Surrogate-model predictions for materials that may not exist (not calculations):

Calculations on a (103)-oriented VRh4CuGa2 surface in P4/mmm with ML-r²SCAN yield an adsorption energy of NH3 by r2SCAN of -1.14 eV.
With ML-r²SCAN, we obtain for the (112) surface of BaNiB2O5 in P1 an adsorption energy of H by r2SCAN of -0.01 eV.